Surrogate-model predictions

ML-r2SCAN+rVV10 gives LaSe(100) (Fm-3m) on top of MgAu(110) (Pm-3m) a work of separation per unit area of 1.17 J/m².